Estimates, from a fitted model

ML-estimated Debye temperature [kelvins]
TmAgCu4: 274
SIrSi: 444
Zr3ZnCN: 476
Er6Cs4Mn2Se13: 185
NdGa2Rh: 254
SmRu0.7Mn0.3Sn: 242
YbMg2O2: 452
Nb2CrS4: 393
ScAs7Pd3: 293
Ti2V3.8Si0.2: 349
O0.93Ni0.07: 283
CaAg2P2: 271
MnMgO2: 672
Ag17S15: 171
Ta5.8Ni3.2P4: 385
Ca2Mn3As2O2: 299
TlRhGe: 222
Nb0.7Hf0.3 [No. 229]: 198
Mo0.04Ti0.96: 379
Tm3CuAg4PO10: 305
Mo3Ni2Si3 [No. 140]: 507
YCo3Ni3F15: 433
LuCuSi2: 398
Mn2AgSn3: 237
LaIn3O6: 397
Co0.97Ni0.03Ge: 414
RbRh2P2: 267
Ta5Zn3: 322
KScSe2: 277
AlSiW: 484
NdIrAl: 225
Er0.25Y0.75: 213